Estimated by a model fitted to DFT

Formula, Theory, Remark, Result
R-3m KLaO2(10-14) on F-43m InP(100), ML-estimated r2SCAN+rVV10, -, work of separation (WoS) 0.77 J/m2
L12 VIr₃(111) on a tetragonal FeNi(100) substrate, ML-estimated r2SCAN+rVV10, -, work of separation (WoS) 4.48 J/m2
tetragonal TiAl₃(101) on a rhombohedral Ga₂O₃(0001) substrate, ML-estimated r2SCAN+rVV10, this method failed a lab check: work of separation, work of separation (WoS) 2.27 J/m2
CsCl-type SmRh(111) on an orthorhombic BaCu₂Se₂(101) substrate, ML-estimated r2SCAN+rVV10, this method failed a lab check: work of separation, work of separation (WoS) 2.15 J/m2
I41/amd YSi2(103) on P63/mmc Zr(10-11), ML-estimated r2SCAN+rVV10, -, work of separation (WoS) 3.14 J/m2
TaN(101̄0) (P6̄m2) on a cubic GaSb(110) substrate, ML-estimated r2SCAN+rVV10, this method failed a lab check: work of separation, work of separation (WoS) 0.68 J/m2
film of AgMg(110) on TaN(101̄0) (tungsten carbide type), ML-estimated r2SCAN+rVV10, "this method has passed no lab check, and failed one on pairs that react", interfacial cleavage energy 1.68 J/m2
cubic LaSn₃(110) on a tetragonal MnIr(110) substrate, ML-estimated r2SCAN+rVV10, -, work of separation (WoS) 2.73 J/m2